Estimates, from a fitted model

For each compound: ML-estimated band gap [electron-volts]; ML-estimated Debye temperature [kelvin]; ML-estimated formation energy [eV/atom]; ML-estimated optical dielectric constant; ML-estimated volume per atom [Å³]
CrINa₃O₄ = 2.62 314 -1.85 3.08 16.05
VFeTe2O8 (P21/c) = 2.03 349 -1.61 5.2 13.30
EuO₃Te = 2.30 307 -2.33 4.65 15.05
O₄P₂Sc = 4.60 426 -2.70 3.13 14.02
GaP0.31Sb0.69 = 1.02 310 -0.31 12.7 25.6
O₈SnSrV₂ = 2.78 375 -2.51 3.63 14.65
Cs₃FMoO₄ = 4.45 172 -2.34 2.80 22.8
Ca₁.₈₈Yb₀.₁₂Si = 1.10 348 -0.58 13.7 28.2
CoAl₂O₃.₉S₀.₁ = 3.74 745 -2.87 3.33 9.71
PdBiSBr2 = 0.99 150 -0.54 8.4 25.8
Br₄F₂Rb₂Te = 2.37 135 -1.59 3.56 30.5
OS = 3.51 205 -0.85 3.18 19.49
AgAlSr₂Te₄ = 1.67 183 -1.15 6.9 31.3
AgAlSe0.8S1.2 = 2.88 241 -0.84 5.3 22.0
Nd3Te(ClO2)3 = 3.64 329 -2.84 3.78 16.73
As₂Se₀.₁₈S₂.₈₂ = 2.28 203 -0.18 7.1 23.9
CuIn₀.₈₄Ga₀.₁₆Se₂ = 1.08 227 -0.53 8.1 23.9
CdHTe₂Tl = 1.46 120 -0.22 8.6 27.5
RbLi₀.₉₁W₁.₀₉O₆ = 3.71 238 -1.74 3.01 15.09
CuP₂PdS₇ = 1.72 210 -0.33 6.1 22.4
NiBiIO2 = 1.92 194 -1.04 6.2 18.97
KNa₂P = 1.37 316 -0.46 6.0 24.9
BaRu0.94Ir0.06O3 = 0.25 338 -2.04 11.7 13.68
Ag₄Cs₂Cu₅O₁₂Se₂ = 1.92 218 -0.88 4.23 16.12